Surrogate-model predictions

InGaZnO4, interstitial P atom, q = +3, ordered crystalline; ML-estimated r2SCAN; rate-limiting migration barrier: 1.76 eV
β-Ga2O3, Ta_Ga bound to a nearest-neighbour Ga vacancy in charge state -1; surrogate HSE06; migration enthalpy: 2.78 eV
θ-Al2O3 [C2/m], In_Al-N_O complex; ML-HSE06 (remark: shallow levels aren't counted); +1/0 charge-state transition energy above the VBM: 1.31 eV
monoclinic HfO2, F occupying one O site paired with one K atom in an interstitial position at nearest-neighbour distance; estimated HSE06; stabilization energy of the pair in F_O(+1) + K_i(-1) → F_O–K_i(0): 0.75 eV
YOF, interstitially diffusing Hf with charge +4, rhombohedral; ML-HSE06; diffusion barrier: 2.12 eV
monoclinic ZrO2, Ta-on-Zr substitution and W substituting for Zr on neighbouring sites; ML-HSE06 (remark: shallow levels aren't counted); transition level above valence band (0/-1): 4.77 eV
TiO2, Fe_Ti bound to a nearest-neighbour Ti vacancy in charge state 0, anatase; ML-r2SCAN; energy barrier for diffusion (excluding formation): 2.31 eV
wurtzite GaN [P63mc], complex of Si on the Ga site and interstitial Na; ML-predicted HSE06; reaction energy gain for Si_Ga(+1) + Na_i(+1) → Si_Ga–Na_i(+2): -0.49 eV
rhombohedral LaAlO3, C on O's site next to Mn on Al's site; ML-predicted HSE06 (remark: shallow levels aren't counted); +7/+6 ionization level above the VBM: 0.34 eV
α-SnO [P4/nmm, tetragonal], Ge on the Sn site complexed with vanadium in an interstitial position; ML-estimated DFT-HSE06; E_bind for Fermi level at the valence band maximum (positive if bound): 0.3 eV
2H-AlN, interstitial Co next to interstitial H; ML-predicted HSE06; energy gain upon Co_i(+1) + H_i(+1) → Co_i–H_i(+2): -0.14 eV
zinc-blende ZnS, Ag on Zn's site next to F on S's site; surrogate HSE06 (remark: shallow levels aren't counted); transition level above valence band (+1/0): 0.18 eV